Estimated by a model fitted to DFT

Task: estimate the ML-DFT (r2SCAN) result for Si-vacancy-assisted migration of Si-site Zr in silicon carbide [P63mc] (4H, charge state -1).
Answer: migration barrier 3.77 eV

Task: estimate the ML-predicted DFT (r2SCAN) result for Sc_i migration in hafnium oxide [Pca21] (polar orthorhombic, charge state +3).
Answer: migration barrier 2.34 eV

Task: estimate the ML-hybrid DFT (HSE06) result for Al-site Li adjacent to O-site P (Li_Al–P_O) in sapphire (alumina) (remark: shallow levels aren't counted).
Answer: (-/0) CTL above the VBM 3.13 eV